Approximate values from a learned model for known or invented materials.

ML-r2SCAN predicts that Bi1 Mn1 Ni1 (Cm) has a K of 73 GPa.
ML-r2SCAN gives Hf1 In1 Pt2 (P63/mmc) a K of 180 GPa.
ML-r²SCAN+rVV10 predicts that As1 La3 O1 P1 (P21/m) has a K of 63 GPa.
ML-r²SCAN+rVV10 gives La3 Ni6 Zn5 (Immm) a K of 98 GPa.
ML-r2SCAN gives Y5ScIr6 (Cmmm) a K of 145 GPa.
ML-r2SCAN gives Ca2 Fe3 Mg1 (P-3m1) a K of 43 GPa.
ML-r2SCAN gives Ba6Fe12Mo8P15N3 (Amm2) a K of 84 GPa.
ML-r2SCAN gives SrGa2AlGe (P4/nmm) a K of 59 GPa.
ML-r2SCAN predicts that Cd17 K2 (R-3m) has a K of 38 GPa.
ML-r2SCAN predicts that Fe1 Nb1 Pd1 Rh1 (F-43m) has a K of 212 GPa.
ML-r2SCAN gives ordered Ba0.5Sr0.5Al2 (Imm2) a K of 43 GPa.
ML-r2SCAN gives Au1 La5 Zn4 (P4/mmm) a K of 52 GPa.